Rough figures, taken from calculations and perturbed at random.

The value we adopt for the approximate hybrid DFT (HSE06) metastable (1-/2-) level's depth below the conduction band minimum of the Si_Hf-C_O associate in hafnia (Pca21) is about 2.59 eV.
In the case of the O_i-Ti_Hf associate in ferroelectric orthorhombic hafnia (remark: Ti_Hf–O_i(-6) may not be converged), the metastable (5-/6-) level's depth below the conduction band minimum from approximate hybrid DFT (HSE06) is about 0.43 eV.
Using approximate hybrid DFT (HSE06), we find that the metastable (1-/2-) level's depth below the conduction band minimum for the H_i-Ag_Zn associate in zinc-blende ZnS is about 1.0 eV.
Going by approximate hybrid DFT (HSE06), the metastable (1-/2-) level's depth below the conduction band minimum for the H_i-F_O associate in alpha-quartz silicon dioxide (P3221) should be 1.75 eV.
The approximate hybrid DFT (HSE06) result for the metastable (1+/0) level's depth below the conduction band minimum of the Mg_Ga-C_N associate in gallium(III) nitride is about 3.12 eV.
In approximate hybrid DFT (HSE06), the metastable (2+/1+) level's depth below the conduction band minimum associated with the V_O-S_O associate in zinc(II) oxide is about 1.11 eV.
For La on Hf's site next to N on O's site in HfZrO4 (Pc, an ordered alloy), the metastable (3+/2+) level's depth below the conduction band minimum at the approximate hybrid DFT (HSE06) level of theory is 4.23 eV.
For the V_Ga-N_O associate in beta-gallium(III) oxide (remark: N_O–v_Ga can rearrange into a lower defect), we find the approximate hybrid DFT (HSE06) metastable (0/1-) level's depth below the conduction band minimum to be 1.4 eV.
The approximate hybrid DFT (HSE06) number for the metastable (4+/3+) level's depth below the conduction band minimum of S on O's site next to Ta on Hf's site in monoclinic HfO2 (P21/c) (remark: a level of S_O–Ta_Hf may be missing) is 5.19 eV.
We consider C on O's site next to N on O's site in monoclinic HfO2 (P21/c) (remark: a level of C_O–N_O may be missing), for which the approximate hybrid DFT (HSE06) metastable (2-/3-) level's depth below the conduction band minimum is 2.31 eV.
The approximate hybrid DFT (HSE06) data give the metastable (1-/2-) level's depth below the conduction band minimum for the Zr_La-N_O associate in hexagonal lanthana (P-3m1) as 0.80 eV.
If approximate hybrid DFT (HSE06) is used for the C_O defect in o-hafnia (Pca21), the resulting metastable (1+/0) level's depth below the conduction band minimum is 2.88 eV.
If approximate hybrid DFT (HSE06) is used for the Sc_Hf-N_O associate in HZO (Pc, an ordered alloy), the resulting metastable (1-/2-) level's depth below the conduction band minimum is about 2.58 eV.
